CoCu3 [Pm-3m] | ML-r2SCAN | average linear thermal expansion coefficient at 300 K 13.9 ppm/°C
indium antimonate [#109] | ML-r2SCAN, quasi-harmonic to first order | average linear CTE at 300 K (r2SCAN) 3.9 ppm/°C
La2Mn2Al4Ga4Ge3O24 [#5] | ML-r2SCAN | average linear thermal expansion coefficient at 300 K 5.9 ppm/°C
CaTi2Ga4 [#139] | ML-r2SCAN, quasi-harmonic to first order | average linear CTE at 300 K (r2SCAN) 13.7 ppm/°C
dicobalt germanide [#194] | ML-r2SCAN | average linear thermal expansion coefficient at 300 K 15.7 ppm/°C
LaTi3N4 [#166] | ML-r2SCAN, quasi-harmonic to first order | average linear CTE at 300 K (r2SCAN) 9.0 ppm/°C
O2NiTi [P4/nmm] | ML-r2SCAN, quasi-harmonic to first order | average linear CTE at 300 K (r2SCAN) 8.7 ppm/°C
wurtz-stannite Ag2MnSnS4 | ML-r2SCAN+rVV10 | average linear thermal expansion coefficient at 300 K 5.7 ppm/°C
BeGeN2 [I-42d] | ML-r2SCAN | average linear thermal expansion coefficient at 300 K 3.9 ppm/°C
HgZrSbTe [#160] | ML-r2SCAN+rVV10, quasi-harmonic to first order | average linear CTE at 300 K (r2SCAN) 12.5 ppm/°C
Zr5InCo4Ir2 [P2/m] | ML-r2SCAN, quasi-harmonic to first order | average linear CTE at 300 K (r2SCAN) 8.6 ppm/°C
Zr6CoZn [#139] | ML-r2SCAN, quasi-harmonic to first order | average linear CTE at 300 K (r2SCAN) 8.3 ppm/°C